Estimated by a model fitted to DFT

crystal, symmetry, system, theory, remark, result
α-quartz SiO2, -, sulfur replacing an oxygen atom paired with silicon substituting for oxygen, ML-estimated HSE06, shallow levels aren't counted, position of the 0/-1 level above the VBM 5.39 eV
monoclinic Ga2O3, -, complex of La replacing a Ga atom and Zn at a Ga site, surrogate HSE06, -, fixed-charge binding energy for La_Ga(0) + Zn_Ga(-1) → La_Ga–Zn_Ga(-1) 0.11 eV
cubic Y2O3, -, N-on-O substitution and the C_Y substitutional defect on neighbouring sites, estimated HSE06, -, reaction energy gain for C_Y(+1) + N_O(+3) → C_Y–N_O(+4) 2.41 eV
quartz-type GeO2, -, Li-on-Ge substitution immediately neighbouring Al occupying one Ge site, ML-estimated HSE06, shallow levels aren't counted, E(-2/-3) − E_VBM 3.9 eV
baddeleyite (ZrO2), -, one P atom in place of a host O atom next to Cl on the O sublattice, ML-HSE06, shallow levels aren't counted, +8/+6 ionization level above the VBM 1.23 eV
HfO2, -, "interstitial Au atom, q = +2, monoclinic", estimated HSE06, -, migration barrier 3.28 eV
HfZrO4, Pc, "substitutional Zn on the Hf sublattice beside P in place of one O atom, an ordered alloy", ML-predicted HSE06, shallow levels aren't counted, E_C − ε(+5/+3) 4.12 eV
theta-Al2O3, C2/m, F substituting for O and the B-on-Al substitution side by side, ML-predicted HSE06, shallow levels aren't counted, location of ε(+1/-1) above the valence band edge 5.89 eV
bixbyite In2O3, -, "carbon at an oxygen site next to an extra, interstitial sodium atom", ML-predicted HSE06, shallow levels aren't counted, depth of the +3/+1 level below the CBM 0.28 eV
zinc-blende CdTe, -, complex of arsenic at a tellurium site and magnesium on the cadmium site, estimated HSE06, -, complex binding energy for total charge +1 0.27 eV
diamond cubic Si, Fd-3m, Li_i defect in the first coordination shell of the Ba-on-Si substitution, surrogate HSE06, shallow levels aren't counted, transition level above valence band (+2/+1) 0.05 eV
4H-SiC, P63mc, Sr at a site normally held by Si directly beside Se at a site normally held by Si, ML-estimated HSE06, shallow levels aren't counted, CBM-referenced depth of ε(+2/+1) 2.66 eV
wurtzite ZnO, -, S at a site normally held by O and Al substituting for Zn side by side, surrogate HSE06, -, fixed-charge binding energy (q = +1) -0.33 eV
rutile TiO2, -, "Cu on interstitial sites, q = +3", ML-predicted r2SCAN, -, migration enthalpy 0.47 eV
wurtzite GaN, -, single N interstitial and the Re_Ga substitutional defect on neighbouring sites, surrogate HSE06, -, energy released by the reaction Re_Ga(+2) + N_i(+1) → Re_Ga–N_i(+3) -0.2 eV
SiGe, -, "+3 state of B_i, ordered zinc-blende", ML-predicted r2SCAN, -, migration barrier 0.57 eV